At the ML-r2SCAN meta-GGA level, Mg$_{2}$Ge$_{3}$PbWO$_{12}$ [P4mm] shows a formation energy of -2.09 eV/atom. According to ML-r2SCAN+rVV10 with HSE06 band edges, single-layer SnO supported on Ti$_{3}$C$_{2}$Cl$_{2}$ (remark: this method failed a lab check) has an electron barrier of 2.50 eV. At the ML-r2SCAN with HSE06's shift level, amorphous Sc$_{0.72}$B$_{0.28}$O$_{1.5}$ (remark: a learned potential made the glass; this method failed a lab check) shows a predicted Tauc gap of 5.65 eV. At the ML-r2SCAN+rVV10 with HSE06 band edges level, the V$_{3}$Ge(110)/SnWO$_{4}$(100) interface, lattice match 2 (remark: this method failed a lab check) shows an electron barrier of 0.11 eV. At the ML-HSE06 hybrid DFT level, Na$_{3}$H$_{2}$At [I4/mmm] shows a predicted band gap of 4.20 eV. At the ML-r2SCAN meta-GGA level, the ($\bar{1}$11) surface plane of Cs$_{3}$Ra$_{7}$NbPb$_{8}$N$_{3}$O$_{41}$ [P$\bar{1}$] shows a surface energy of 0.39 J/m2. At the ML-HSE06 + SOC level, the Si$_{0.5625}$Ge$_{0.4375}$–In$_{0.625}$Al$_{0.375}$P heterointerface (substrate: InP(001)) (remark: this method failed a lab check) shows a hole barrier from the first layer into the second of 0.78 eV. At the ML-r2SCAN meta-GGA level, a neutral vacant Se site (Vac$_\text{Se}$) in BaAgSeF [P4/nmm] (at the Se-rich extreme) shows a formation energy of 2.54 eV.